Approximate values from a learned model

Crystal	Space group	Case	Functional	Result
In2H2PbO2F4	Fd-3m, No. 227	calculated at 300 K	ML-r2SCAN+rVV10	monoisotopic lattice thermal conductivity 1.73 W/(m K)
MgTiO3 (0001)/NiAl (110) interface	-	-	ML-r2SCAN+rVV10 with HSE06 band edges	φ_Bn 1.34 eV